Within ML-r2SCAN+rVV10, Ra2SbMgS5 in Cmc21 is found to have a Drude plasma energy ħΩ_p of 1.43 eV.
an amorphous SiO2/HfO2 gate stack with 50% Nb–50% Tc oxide dipole layer was studied in ML-r2SCAN meta-GGA (remark: a learned potential made the glass; this method failed a lab check; the HfO2 is largely crystalline), where its threshold voltage shift equals -0.240 V.
Within ML-r2SCAN+rVV10, amorphous Li–Te–O (54.5 at.% Li, 6.1 at.% Te and 39.4 at.% O) (remark: a learned potential made the glass) is found to have a density ρ of 3.22 g cm⁻³.
monoclinic Mo2AlLiO8 in #15 was studied in ML-HSE06 hybrid DFT, where its optical dielectric constant equals 3.22.
Within ML-r2SCAN+rVV10, C16H14Cu2I2S2 in P-1 is found to have an electron effective mass m* of 3.8 m0.
Within ML-r2SCAN meta-GGA, a (001)-oriented surface of tetragonal Mn4Sn4Ca in #137 is found to have an E_vac − EF of 4.08 eV.
Within ML-r2SCAN+U and HSE06, K2MgV2O7 in P-421m is found to have an optical dielectric constant of 2.70.
Rb2Se3(110) (Cmc21)/ZnSnF6(01-12) (R-3) was studied in ML-r2SCAN+rVV10 (remark: this method failed a lab check), where its work of separation equals 0.41 J/m².
A (110)-oriented surface of tetragonal NaKO in #139 was studied in ML-r2SCAN meta-GGA, where its surface energy γ equals 0.36 J/m².
Within ML-RPBE, a (0001)-oriented surface of rhombohedral Zr2Hf4KN7 in #166 is found to have an Ead of S using RPBE of -0.87 eV.
In(101) on BaF2(110) (fluorite structure) was studied in ML-r2SCAN+rVV10 (remark: this method failed a lab check), where its work of separation equals 0.35 J/m².
the Pt(111) (Fm-3m)/CdP2(110) (I4122) contact was studied in ML-r2SCAN+rVV10 with HSE06 band edges (remark: this method failed a lab check), where its n-type SBH equals 0.52 eV.